Surrogate-model predictions

{"formula": "ferroelectric orthorhombic HfO2", "case": "Be at an interstitial site neighboring O-site C", "xc": "surrogate HSE06", "Eb (C_O⁴⁺ + Be_i²⁺ ⇌ (C_O–Be_i)⁶⁺, energy cost of separating the pair) [eV]": -0.84}
{"formula": "alpha-Al2O3", "sg": "R-3c", "case": "interstitial C next to interstitial Fe", "xc": "ML-HSE06", "Eb (C_i⁻ + Fe_i⁰ ⇌ (C_i–Fe_i)⁻, energy cost of separating the pair) [eV]": 1.74}